Estimated by a model fitted to DFT

estimated HSE06 hybrid DFT run on bulk 2H-WSe₂ in P6₃/mmc, P hopping between interstitial positions, +1 charge state finished: migration barrier = 1.15 eV
surrogate r2SCAN meta-GGA run on tetragonal ZrO₂ in P4₂/nmc, migration of the Sr(Zr)–Vac(Zr) pair, -6 charge state finished: migration barrier = 3.14 eV
ML-estimated r2SCAN meta-GGA run on SnO in P4/nmm, Sc migration by the interstitial mechanism, tetragonal, charge +3 finished: migration barrier = 0.94 eV
estimated HSE06 hybrid DFT run on bixbyite Sc₂O₃ in Ia3̄, Ni hopping between interstitial positions, +1 charge state finished: migration barrier = 1.08 eV
ML-estimated HSE06 hybrid DFT run on BAs in F-43m, Zr migration by the vacancy mechanism, zinc-blende, on B's site, paired with a vacancy of B, charge -2 finished: migration barrier = 3.92 eV
ML-r2SCAN meta-GGA run on θ-Al₂O₃ in C2/m, As hopping between interstitial positions, +3 charge state finished: migration barrier = 1.14 eV
surrogate HSE06 hybrid DFT run on AlAs, migration of the Si(Al)–Vac(Al) pair, -2 charge state finished: migration barrier = 2.48 eV
surrogate r2SCAN meta-GGA run on rock-salt TiC in Fm3̄m, migration of the Br(C)–Vac(C) pair finished: migration barrier = 4.5 eV
surrogate r2SCAN meta-GGA run on β-Ga₂O₃ in C2/m, P hopping between interstitial positions, -1 charge state finished: migration barrier = 0.93 eV
ML-predicted r2SCAN meta-GGA run on 3C-SiC in F4̄3m, migration of the N(Si)–Vac(Si) pair, -2 charge state finished: migration barrier = 5.5 eV
ML-HSE06 hybrid DFT run on monoclinic HfO₂ in P2₁/c, B hopping between interstitial positions, -1 charge state finished: migration barrier = 1.9 eV
estimated r2SCAN meta-GGA run on cuprite Cu₂O in Pn3̄m, N hopping between interstitial positions, -1 charge state finished: migration barrier = 0.8 eV
estimated HSE06 hybrid DFT run on α-quartz SiO₂ in P3₂21, F hopping between interstitial positions, +1 charge state finished: migration barrier = 1.91 eV
ML-r2SCAN meta-GGA run on rutile GeO₂ in P4₂/mnm, B hopping between interstitial positions, +1 charge state finished: migration barrier = 1.24 eV
ML-r2SCAN meta-GGA run on GaSb, migration of the Ta(Ga)–Vac(Ga) pair, +1 charge state finished: migration barrier = 1.77 eV
surrogate r2SCAN meta-GGA run on InP, K hopping between interstitial positions, +1 charge state finished: migration barrier = 1.19 eV
surrogate HSE06 hybrid DFT run on GaP, migration of the Mo(Ga)–Vac(Ga) pair, -2 charge state finished: migration barrier = 2.47 eV
estimated HSE06 hybrid DFT run on ZnSe in F-43m, P migration by the interstitial mechanism, zinc-blende, charge -1 finished: migration barrier = 0.87 eV
ML-HSE06 hybrid DFT run on zinc-blende ZnS in F4̄3m, migration of the Te(S)–Vac(S) pair, +1 charge state finished: migration barrier = 2.49 eV
ML-estimated HSE06 hybrid DFT run on CdTe in F-43m, Hf migration by the vacancy mechanism, zinc-blende, on Cd's site, paired with a vacancy of Cd, charge 0 finished: migration barrier = 1.42 eV
ML-r2SCAN meta-GGA run on Si in Fd-3m, N migration by the interstitial mechanism, diamond-cubic, charge 0 finished: migration barrier = 1 eV
ML-estimated r2SCAN meta-GGA run on TiN, He hopping between interstitial positions finished: migration barrier = 0.66 eV
ML-predicted r2SCAN meta-GGA run on ZnTe, migration of the I(Te)–Vac(Te) pair, +1 charge state finished: migration barrier = 2.01 eV
ML-predicted r2SCAN meta-GGA run on wurtzite BeO in P6₃mc, Mo hopping between interstitial positions, +2 charge state finished: migration barrier = 1.9 eV